# Machine-learning estimates for materials that may not exist (not simulated directly)

| Formula | Method | Remark | Electron barrier [eV] |
|---|---|---|---|
| PdSi(011) (Pnma) on CaMg₂As₂(10-11) (P-3m1) | ML-r2SCAN+rVV10 with HSE06 band edges | this method failed a lab check | 0.96 |
| CrO₂(100) (P4₂/mnm) on BaSnO₃(110) (Pm-3m) | ML-r2SCAN+rVV10 with HSE06 band edges | this method failed a lab check | 0.53 |
| Fd-3m Ti2C(100) on Fm-3m ZrO2(111) | ML-r2SCAN+rVV10 with HSE06 band edges | this method failed a lab check | 0.97 |
| Ti₂AlC(0001) (P6₃/mmc) on Ag₂ZnSnS₄(103) (I-42m) | ML-r2SCAN+rVV10 with HSE06 band edges | this method failed a lab check | 0.39 |
| HoAs(100) (Fm-3m) on TeO₂(100) (P4₁2₁2) | ML-r2SCAN+rVV10 with HSE06 band edges | this method failed a lab check; 4f levels left out | 1.32 |
| HoAs(100) (Fm-3m) on MnTiO₃(10-14) (R-3) | ML-r2SCAN+rVV10 with HSE06 band edges | this method failed a lab check; 4f levels left out | 0.96 |
| W(111) (Im-3m) on CaCN₂(01-12) (R-3m) | ML-r2SCAN+rVV10 with HSE06 band edges | this method failed a lab check | 1.94 |
| YSi(111) (Cmcm) on AlAs(110) (F-43m) | ML-r2SCAN+rVV10 with HSE06 band edges | this method failed a lab check | 0.80 |
| Sm(0001) (P6₃/mmc) on CuPN₂(100) (I-42d) | ML-r2SCAN+rVV10 with HSE06 band edges | this method failed a lab check; 4f levels left out | 1.97 |
| Pd₃Sn(100) (Pm-3m) on CaGeN₂(001) (I-42d) | ML-r2SCAN+rVV10 with HSE06 band edges | this method failed a lab check | 2.72 |
| TaAs₂(20-1) (C2/m) on ThO₂(111) (Fm-3m) | ML-r2SCAN+rVV10 with HSE06 band edges | this method failed a lab check | 2.76 |
| I4/mmm WSi2(110) on Pmc21 AlInN2(110) [wurtzite (10-10)] | ML-r2SCAN+rVV10 with HSE06 band edges | this method failed a lab check | 0.24 |
| Pd₃S(001) (Cmcm) on Ag₃PSe₄(110) (Pmn2₁) | ML-r2SCAN+rVV10 with HSE06 band edges | this method failed a lab check | 0.69 |
| Pd(100) (Fm-3m) on AlTaO₄(010) (Pbcn) | ML-r2SCAN+rVV10 with HSE06 band edges | this method failed a lab check | 1.95 |
| Al(100) (Fm-3m) on CdSiAs₂(110) (I-42d) | ML-r2SCAN+rVV10 with HSE06 band edges | this method failed a lab check | 0.56 |
| Fm-3m PtSn2(111) on I41/a HfGeO4(112) | ML-r2SCAN+rVV10 with HSE06 band edges | this method failed a lab check | 2.81 |